Properties predicted by machine learning for possibly hypothetical materials (not calculations):

Formula & Space group & Theory & Adsorption energy of N by r2SCAN [eV] \\
\hline
(010) monoclinic Nb₅Sn₄LiO₂₀ surface & P2/c & ML-r²SCAN & 1.5 \\